Estimated by a model fitted to DFT

surrogate r2SCAN+rVV10 gives the SiTe2(0001)/α-W(100) interface a work of separation of 3.4 J/m². surrogate r2SCAN+rVV10 gives the LaGa2(10-12)/tetragonal YSi2(103) interface a work of separation of 1.7 J/m². surrogate r2SCAN+rVV10 gives the RuSi(110)/MnO(100) interface a work of separation of 1.6 J/m². surrogate r2SCAN+rVV10 predicts that P4/mmm MnPt(110) on I4/mcm CoSn2(110) has a work of separation of 2.6 J/m². surrogate r2SCAN+rVV10 predicts that the TiO2(100) [P42/mnm]/LaOS(201) interface has a work of separation of 1 J/m². surrogate r2SCAN+rVV10 gives the HgCdO2(010)/HfS2(0001) interface a work of separation of 0.4 J/m². surrogate r2SCAN+rVV10 predicts that the K2Se3(110)/AlGaN2(010) [wurtzite (10-10)] interface has a work of separation of 0.6 J/m². surrogate r2SCAN+rVV10 gives the HfSiS(001)/NdB3O6(10-1) interface (remark: this method failed a lab check: work of separation) a work of separation of 0.4 J/m². surrogate r2SCAN+rVV10 gives the Sr2ZnN2(001)/CaP(10-10) interface a work of separation of 0.8 J/m². surrogate r2SCAN+rVV10 predicts that the Nb6C5(11-1)/Mo2B(211) interface has a work of separation of 4 J/m². surrogate r2SCAN+rVV10 gives the hexagonal YSi2(10-10)/BaH2(100) interface (remark: this method failed a lab check: work of separation) a work of separation of 1 J/m². surrogate r2SCAN+rVV10 predicts that the Co2MnSi(110)/TiSi2(111) [Fddd] interface has a work of separation of 3.1 J/m². surrogate r2SCAN+rVV10 gives the SrF2(110)/CuAlTe2(110) interface a work of separation of 0.8 J/m². surrogate r2SCAN+rVV10 predicts that the BP(110)/YNiBi(110) interface has a work of separation of 2 J/m². surrogate r2SCAN+rVV10 predicts that the Ag3Sn(001)/MgPd(110) interface has a work of separation of 1.9 J/m². surrogate r2SCAN+rVV10 gives the Pd(100)/HfGe2(021) interface a work of separation of 3.7 J/m². surrogate r2SCAN+rVV10 predicts that Pm-3m NbIr3(110) on I4mm BaSrTi2O6(110) [perovskite (100)] (remark: this method failed a lab check: work of separation) has a work of separation of 2.6 J/m². surrogate r2SCAN+rVV10 gives the Nb(100)/cubic BN(100) interface (remark: this method failed a lab check: work of separation) a work of separation of 3.7 J/m². surrogate r2SCAN+rVV10 gives the PtSn2(111)/Rh2P(111) interface a work of separation of 1.9 J/m². surrogate r2SCAN+rVV10 gives the Ir3Si4(100)/Na(110) interface a work of separation of 1.5 J/m². surrogate r2SCAN+rVV10 predicts that the WB(112)/InTe(100) interface has a work of separation of 1.5 J/m². surrogate r2SCAN+rVV10 predicts that the TbZn(110)/Nb3Al2C(110) interface has a work of separation of 3.1 J/m². surrogate r2SCAN+rVV10 predicts that I4/mmm K2UO4(001) on Fd-3m Si(100) has a work of separation of 0.3 J/m². surrogate r2SCAN+rVV10 predicts that the VB2(10-12)/CuTe(001) interface has a work of separation of 1.5 J/m². surrogate r2SCAN+rVV10 predicts that I4mm Pb2ZrTiO6(110) [perovskite (100)] on Fm-3m CrN(100) has a work of separation of 2.9 J/m². surrogate r2SCAN+rVV10 predicts that the Ti6Ge5(010)/Hf5Te4(100) interface has a work of separation of 1 J/m². surrogate r2SCAN+rVV10 predicts that the LaMg(110)/V3B2(100) interface has a work of separation of 3.2 J/m². surrogate r2SCAN+rVV10 predicts that Fd-3m NdMg2(111) on P6/mmm YGa2(0001) has a work of separation of 2.3 J/m². surrogate r2SCAN+rVV10 predicts that the Ca(001)/Ga-terminated Ti2GaC(0001) (211 MAX type) interface (remark: this method has passed no lab check, and failed one on pairs that react) has a work of separation of 1.9 J/m². surrogate r2SCAN+rVV10 predicts that the hexagonal C(0001)/Mg3NF3(100) interface (remark: this method failed a lab check: work of separation) has a work of separation of 0.4 J/m². surrogate r2SCAN+rVV10 gives the CaCl2(100)/BiSe2(10-1) interface a work of separation of 0.5 J/m². surrogate r2SCAN+rVV10 gives the RuSi(100)/MgF2(100) interface a work of separation of 0.6 J/m².